Approximate values from a learned model (not first-principles results).

With ML-DFT (r2SCAN), we obtain for Gd on 6H-SiC(000-1) an areal energy density of the interface of 0.73 J/m^2. Calculations on a VPd₂ contact on AlAs(110) with ML-DFT (r2SCAN) yield an areal energy density of the interface of 0.36 J/m^2. With ML-DFT (r2SCAN), we obtain for an ErH₂ contact on BAs(001) an areal energy density of the interface of 0.24 J/m^2. With ML-DFT (r2SCAN), we obtain for a TaB₂ contact on GaN(0001̄) an areal energy density of the interface of 0.08 J/m^2. Calculations on an YC₂ contact on Ga₂AsSb(001) with ML-DFT (r2SCAN) yield an areal energy density of the interface of -0.27 J/m^2. With ML-DFT (r2SCAN), we obtain for an Yb contact on GaAs(110) an areal energy density of the interface of -2.62 J/m^2. With ML-DFT (r2SCAN), we obtain for a RhPb₂ contact on Ge(001) an areal energy density of the interface of 0.47 J/m^2. With ML-DFT (r2SCAN), we obtain for a CoGa₃ contact on InGaP₂(001) an areal energy density of the interface of 0.73 J/m^2. With ML-DFT (r2SCAN), we obtain for a RhSi contact on AlGaN₂(0001) an areal energy density of the interface of 1.57 J/m^2. Calculations on a ZrRu₂ contact on diamond(001) with ML-DFT (r2SCAN) yield an areal energy density of the interface of 3.45 J/m^2. Calculations on a TaSi₂ contact on InAlP₂(110) with ML-DFT (r2SCAN) yield an areal energy density of the interface of 1.57 J/m^2. With ML-DFT (r2SCAN), we obtain for an YGa contact on InAlP₂(001) an areal energy density of the interface of -1.02 J/m^2.